In place of calculations or measurements, all entries below give a machine-learned model's estimate of what the named method would yield. Some random noise has been added.

Entry for a phosphorus-for-oxygen substitution complexed with an interstitial palladium atom in alpha-quartz SiO2 (P3221, no. 154): ML-estimated hybrid DFT (HSE06) binding energy (positive if they attract) (between neutral defects) = 5.1 eV.
The ML-estimated hybrid DFT (HSE06) association energy (neutral defects, energy cost of separating the pair) for Ga on La's site next to Li on La's site in hexagonal La2O3 (P-3m1) is 0.2 eV.
According to ML-estimated hybrid DFT (HSE06), the E$_{bind}$ (> 0 is attractive) for neutral defects for Ag on Si's site next to As on Si's site in 4H-SiC (P63mc) equals 2.3 eV.
For the W_i–Br_O pair in bixbyite In2O3, we find the ML-estimated hybrid DFT (HSE06) binding energy E_b (neutral defects, positive if bound) to be about -0.8 eV.
Using ML-estimated hybrid DFT (HSE06), we find that the binding energy for a defect pair in WS<sub>2</sub> monolayer with Te at a site normally held by S next to one Sb atom in place of a host S atom (remark: all defects neutral) is about 0.36 eV.
The ML-estimated hybrid DFT (HSE06) prediction for the defect binding energy (pair and separate parts all uncharged, positive means bound) of a pair of adjacent defects in WSe<sub>2</sub> monolayer comprising one F atom in place of a host Se atom and an added O atom on top of the layer is about 2.1 eV.
For Sc on W's site next to vanadium on W's site in 2H-WSe2 (P63/mmc), the E_b (neutral pair from neutral constituents, energy released on pairing) expected from ML-estimated hybrid DFT (HSE06) is 0.53 eV.
Applied to Bi on O's site next to Nb on Si's site in ZrSiO4 (I41/amd), ML-estimated hybrid DFT (HSE06) gives the E_bind (neutral pair from neutral constituents, positive = bound) as about 3.23 eV.
Within ML-estimated hybrid DFT (HSE06), the binding energy (positive if they attract) (between neutral defects) for the B-Hf pair (B_Si–Hf_i) in β-trisilicon tetranitride comes to 5.1 eV.
The ML-estimated hybrid DFT (HSE06) prediction for the binding energy (positive if they attract) (between neutral defects) of a pair made of Sb at the O position and Al at the Ga position in monoclinic gallium sesquioxide is about -0.90 eV.
Property: binding energy (positive if they attract) (between neutral defects); system: the Bi-B pair (Bi(Si)–B(i)) in quartz (silica) (P3221); ML-estimated hybrid DFT (HSE06) value: 4.7 eV.
With the ML-estimated hybrid DFT (HSE06) functional, the binding energy (neutral defects, > 0 is attractive) for Sb<sub>O</sub>-Re<sub>Zn</sub> in InGaZnO<sub>4</sub> (indium gallium zinc oxide) (#10, alloy in an ordered configuration) works out to 1.9 eV.
Turning to Ba on Mo's site next to interstitial Fe in 2H-MoS2 (P63/mmc), the ML-estimated hybrid DFT (HSE06) binding energy (positive if they attract) (between neutral defects) amounts to 2.10 eV.
ML-estimated hybrid DFT (HSE06) puts the binding energy (positive if they attract) (between neutral defects) for a nearest-neighbor $\mathrm{C_{i}}$–$\mathrm{Te_{O}}$ pair in monoclinic HfO$_{2}$ (P2$_{1}$/c, monoclinic) at 0.11 eV.
Our ML-estimated hybrid DFT (HSE06) estimate of the binding energy (positive if they attract) (between neutral defects) for the (Mg_B–Taᵢ) defect complex in cubic boron arsenide (F4̄3m) is 2.18 eV.
As for a pair made of an interstitial Pd atom and Pd substituting for B in zinc-blende boron arsenide, the binding energy (positive if they attract) (between neutral defects) with ML-estimated hybrid DFT (HSE06) comes out at 2.16 eV.
According to ML-estimated hybrid DFT (HSE06), the binding energy of the complex (neutral defects, isolated defects minus complex) for a pair made of a substitutional silicon impurity at the sulfur site and a substitutional barium impurity at the tungsten site in 2H-WS2 equals about 1.57 eV.
At the ML-estimated hybrid DFT (HSE06) level, the association energy (positive if bound) for neutral defects for N(O)-Zn(Ga) in monoclinic gallium oxide is 1.05 eV.
